Machine-learning estimates, not calculations

When substitutional C on the La site immediately neighbouring substitutional Ga on the La site in hexagonal La2O3 (P-3m1) is calculated with ML-estimated HSE06, the energy gain upon C_La(-1) + Ga_La(0) → C_La–Ga_La(-1) is 0.77 eV.
When N interstitial with charge 0 in β-Ga2O3 is calculated with estimated r2SCAN, the migration enthalpy is 1.2 eV.
When substitutional Zr on the Al sublattice beside In in place of one Al atom in α-Al2O3 is calculated with ML-predicted HSE06, the defect-pair binding energy for In_Al(0) + Zr_Al(0) → In_Al–Zr_Al(0) is 0.21 eV.
We ran ML-estimated HSE06 on an extra Cu atom between lattice sites and the Fe_i defect side by side in rutile SnO2 (remark: shallow levels aren't counted) and found that its transition level above valence band (+3/+2) is 1.51 eV.
We ran surrogate r2SCAN on N_O + V_O complex with charge +3 in wurtzite ZnO and found that its migration barrier is 1.41 eV.
We ran ML-estimated HSE06 hybrid DFT on interstitial K next to interstitial vanadium (V, which isn't a vacancy) in monoclinic ZrO2 (P21/c) (remark: shallow levels aren't counted) and found that its E_c − ε(+3/+4) is 3 eV.
When substitutional C on the O sublattice next to substitutional Na on the Mg sublattice in rock-salt MgO is calculated with ML-HSE06 (remark: shallow levels aren't counted), the (-1/-2) level measured from the valence band maximum is 4.14 eV.
We ran surrogate HSE06 on a complex of boron in place of one aluminum atom and a selenium atom occupying a nitrogen site in wurtzite AlN and found that its association energy for B_Al(0) + Se_N(0) → B_Al–Se_N(0) is 1.35 eV.
We ran ML-HSE06 on B on Si's site next to Ga on C's site in 4H-SiC and found that its binding energy (attraction positive) for B_Si(0) + Ga_C(+2) → B_Si–Ga_C(+2) is 2.4 eV.
When Be on B's site next to Na on B's site in zinc-blende BAs is calculated with ML-estimated HSE06, the binding energy in the neutral charge state is 0.64 eV.
When an interstitial Cr atom adjacent to interstitial Cu in silicon is calculated with estimated HSE06, the binding energy for Cr_i(0) + Cu_i(0) → Cr_i–Cu_i(0) is 0.66 eV.
We ran surrogate HSE06 on a complex of Se on the O site and a vacant O site in monoclinic HfO2 (remark: shallow levels aren't counted) and found that its thermodynamic +4/+2 level above the valence band is 1.41 eV.
When one Ti atom in place of a host Zr atom and the Y-on-Hf substitution side by side in HfZrO4 (Pc) (an ordered alloy) is calculated with ML-HSE06 (remark: shallow levels aren't counted), the thermodynamic charge transition level (-2/-3) from the valence band is 5.33 eV.
We ran ML-predicted HSE06 on Co at an interstitial site next to one Li atom in an interstitial position in hexagonal GaN (remark: shallow levels aren't counted) and found that its thermodynamic charge transition level (+3/+2) from the valence band is 0.87 eV.
We ran surrogate HSE06 on a complex of zinc on the yttrium site and the yttrium vacancy in cubic Y2O3 (Ia-3) and found that its binding energy of the pair in charge state -3 is 0.3 eV.
We ran estimated r2SCAN on interstitially diffusing Hf [+2] in WSe2 (bulk 2H) and found that its kinetic barrier to long-range diffusion is 1.88 eV.